compound & symmetry & theory & result \\
\hline
gadolinium lutetium oxide Gd$_{5}$Lu$_{3}$O$_{12}$ & R$\bar{3}$, No. 148 & ML-hybrid DFT (HSE06) & optical permittivity ε$_{opt}$ 3.69 \\
CsPrZnTe3 & Cmcm & ML-r2SCAN and r2SCAN+rVV10 & optical permittivity ε$_{opt}$ 6.16 \\
Sr$_{6}$Hf$_{3}$Sn$_{3}$BAsO$_{21}$ & Fm$\bar{3}$m, No. 225 & ML-DFT (r2SCAN) & ion-clamped dielectric constant (r²SCAN) 4.20 \\
barium calcium iridium oxide Ba$_{2}$CaIrO$_{6}$ & Fm$\bar{3}$m, No. 225 & ML-PBEsol+U & optical permittivity ε$_{opt}$ 6.69 \\